Approximate values: calculated results with some random noise added.

Evaluating the binding energy (positive if they attract) (between neutral defects) for the complex formed by substitutional germanium on the indium site and a fluorine interstitial defect in bixbyite indium oxide (remark: Ge_In–F_i can rearrange into a lower defect; F_i can rearrange into a lower defect) with approximate HSE06 gives 2.1 eV.
The approximate HSE06 value of the binding energy (positive if they attract) (between neutral defects) for the complex formed by substitutional beryllium on the indium site and substitutional zinc on the indium site in InP (indium phosphide) (remark: the host may rearrange around Be_In–Zn_In(0)) is 0.39 eV.
For a system consisting of the complex formed by substitutional aluminum on the silicon site and a hydrogen interstitial defect in alpha-quartz silica (#154), the approximate HSE06 binding energy (positive if they attract) (between neutral defects) is about 6.15 eV.
Here the binding energy (positive if they attract) (between neutral defects) for the complex formed by substitutional beryllium on the silicon site and substitutional germanium on the silicon site in 4H-silicon carbide is given by approximate HSE06 as about -0.6 eV.
Modelling the complex formed by substitutional aluminum on the scandium site and substitutional aluminum on the scandium site in bixbyite scandium oxide with approximate HSE06, one finds that the binding energy (positive if they attract) (between neutral defects) is -0.12 eV.
The table lists the approximate HSE06 binding energy (positive if they attract) (between neutral defects) for the complex formed by gallium on the zinc site and a vacancy on the oxygen sublattice in monoclinic InGaZnO4 (IGZO) (#10, an ordered alloy) as -0.6 eV.
For a system consisting of Ca on La's site next to Si on Al's site in rhombohedral LaAlO3 (R-3c), the approximate HSE06 binding energy (positive if they attract) (between neutral defects) is about 5.4 eV.
